Learned estimates of DFT results for known or invented materials (not simulated directly):

crystal; functional; remark; result
In₀.₂₅Ga₀.₇₅As₀.₄₃₇₅P₀.₅₆₂₅/InₓGa₁₋ₓAs (x = 0.5) (substrate: InP(001)); ML-HSE06+SOC; this method failed a lab check; ΔE_c (In₀.₅Ga₀.₅As relative to In₀.₂₅Ga₀.₇₅As₀.₄₃₇₅P₀.₅₆₂₅) -0.34 eV
AlAs₁₋ₓPₓ (x = 0.5)/GaAs (substrate: Si(110)); ML-HSE06+SOC; this method failed a lab check; ΔE_v (AlAs₀.₅P₀.₅ relative to GaAs) -0.92 eV